Estimated by a model fitted to DFT

compound; theory; remark; result
R-3m BaGeF6(10-10) on R-3m RbDyO2(10-14); ML-predicted r²SCAN+rVV10; -; work of separation (WoS) 0.65 J m-2
cubic PdCu3(110)/rhombohedral ZnSnF6(01-12) stack; ML-predicted r²SCAN+rVV10; this method failed a lab check: work of separation; work of separation (WoS) 0.65 J m-2
film of Hf(0001) on Ta3N5(110); ML-predicted r²SCAN+rVV10; this method failed its lab check; interfacial cleavage energy 3.23 J m-2
film of Ir(001) on ReB2(11−20); ML-predicted r²SCAN+rVV10; this method has passed no lab check, and failed one on pairs that react; interfacial cleavage energy 5.8 J m-2
TiSi2(010) [Cmcm]/hexagonal YCo5(0001) stack; ML-predicted r²SCAN+rVV10; -; work of separation (WoS) 4.35 J m-2
orthorhombic RuB2(110)/hexagonal K3P(10-10) stack; ML-predicted r²SCAN+rVV10; this method failed a lab check: work of separation; work of separation (WoS) 0.9 J m-2
trigonal PdTe2(0001)/monoclinic ZnSiO3(100) stack; ML-predicted r²SCAN+rVV10; this method failed a lab check: work of separation; work of separation (WoS) 0.53 J m-2
monoclinic TaSb2(10-1)/tetragonal Hf3Te2(001) stack; ML-predicted r²SCAN+rVV10; -; work of separation (WoS) 0.4 J m-2
tetragonal Zr3Te(110)/hexagonal NbAu2(11-20) stack; ML-predicted r²SCAN+rVV10; -; work of separation (WoS) 4.05 J m-2
tetragonal In(001)/trigonal Ho2O2Se(0001) stack; ML-predicted r²SCAN+rVV10; this method failed a lab check: work of separation; work of separation (WoS) 0.64 J m-2
tetragonal NbRu(111)/cubic Mg2Ge(110) stack; ML-predicted r²SCAN+rVV10; this method failed a lab check: work of separation; work of separation (WoS) 2.97 J m-2
cubic ZnSe(100)/tetragonal Ga2AsP(112) [zincblende (110)] stack; ML-predicted r²SCAN+rVV10; -; work of separation (WoS) 0.55 J m-2
tetragonal Ta2Ni(110)/cubic BAs(110) stack; ML-predicted r²SCAN+rVV10; this method failed a lab check: work of separation; work of separation (WoS) 3.66 J m-2
CuPd(110) on TiO2(001) (anatase structure); ML-predicted r²SCAN+rVV10; this method failed a lab check: a work of adhesion's change between two substrates; interfacial cleavage energy 1.18 J m-2
cubic Ag(111)/cubic BN(110) stack; ML-predicted r²SCAN+rVV10; this method failed a lab check: work of separation; work of separation (WoS) 0.8 J m-2
Ru(0001) on HfSiO4(100) (zircon structure); ML-predicted r²SCAN+rVV10; this method failed a lab check: a work of adhesion's change between two substrates; interfacial cleavage energy 0.99 J m-2
cubic LuRh2(110)/cubic Pd(100) stack; ML-predicted r²SCAN+rVV10; -; work of separation (WoS) 4.08 J m-2
orthorhombic Pd7Se4(010)/orthorhombic LiC(011) stack; ML-predicted r²SCAN+rVV10; this method failed a lab check: work of separation; work of separation (WoS) 1.28 J m-2
Pbam PbZrO3(100) on Pnma Sb2Se3(100); ML-predicted r²SCAN+rVV10; -; work of separation (WoS) 0.43 J m-2
rhombohedral LaCuO3(10-14)/hexagonal MnAs(10-10) stack; ML-predicted r²SCAN+rVV10; -; work of separation (WoS) 2.54 J m-2
Fm-3m ScSb(100) on P4/mmm TaRu(101); ML-predicted r²SCAN+rVV10; -; work of separation (WoS) 2.43 J m-2
cubic ErMg(100)/orthorhombic Ru5Si3(010) stack; ML-predicted r²SCAN+rVV10; -; work of separation (WoS) 3.93 J m-2
cubic Au(100)/orthorhombic TaIrTe4(001) stack; ML-predicted r²SCAN+rVV10; -; work of separation (WoS) 0.93 J m-2
tetragonal V8N(100)/cubic Cs(110) stack; ML-predicted r²SCAN+rVV10; -; work of separation (WoS) 0.84 J m-2